formula  theory  interface energy [J/m²]
Yb3Ge5 on CdZnTe2(001)  ML-r2SCAN  -0.01